Properties predicted by machine learning for materials that may not exist.

With ML-r²SCAN+rVV10, we obtain for Rh2PdPtIn2Sb2 (001) (Pm) a work function of 4.57 eV.